Estimated by a model fitted to DFT

At the ML-estimated HSE06 level, As on interstitial sites in the +1 charge state in SiC (space group P63mc) (4H) shows an energy barrier for diffusion (excluding formation) of 2.22 eV.